Estimated by a model fitted to DFT

Crystal, Theory, Remark, Work per unit area to separate the interface into two free surfaces [J/m2]
LaGa₂(0001)/Ag(111) interface, estimated r2SCAN+rVV10, -, 2.03
P4/mmm TiAlN2(001) [rock salt (100)] on I-42d ZnGeAs2(100), estimated r2SCAN+rVV10, this method failed a lab check: work of separation, 1.9
Hf₃AlN(001)/Zr(101̄1) interface, estimated r2SCAN+rVV10, -, 4.12
BeTe(111)B/RbDyS₂(0001) interface, estimated r2SCAN+rVV10, -, 0.46